Machine-learning estimates, not calculations

hexagonal Ru$_2$B$_3$ (10$\bar{1}$0) grown on orthorhombic Cr$_3$C$_2$ (101) by ML-predicted r2SCAN+rVV10 => work of separation (WoS) 5.32 J m-2
GaN (11$\bar{2}$0) covered by V (110) by ML-predicted r2SCAN+rVV10 (remark: this method failed its lab check) => interfacial cleavage energy 3.43 J m-2
P4/nmm HfSiS(001) on R-3m PtCoO2(0001) by ML-predicted r2SCAN+rVV10 => work of separation (WoS) 3.27 J m-2
cubic BaNbO$_3$ (100) grown on tetragonal Hf$_2$Si (001) by ML-predicted r2SCAN+rVV10 => work of separation (WoS) 3.15 J m-2
P63/mmc Ti3Al(10-10) on R-3m GeSb2Te4(0001) by ML-predicted r2SCAN+rVV10 (remark: this method failed a lab check: work of separation) => work of separation (WoS) 2.11 J m-2
Pm-3n V3Si(110) on Pm-3m MgAu(100) by ML-predicted r2SCAN+rVV10 => work of separation (WoS) 3.36 J m-2
hexagonal NbN (10$\bar{1}$1) grown on monoclinic CuAl (10$\bar{1}$) by ML-predicted r2SCAN+rVV10 => work of separation (WoS) 3.03 J m-2
cubic Si (110) grown on orthorhombic Gd$_3$NbO$_7$ (100) by ML-predicted r2SCAN+rVV10 => work of separation (WoS) 1.51 J m-2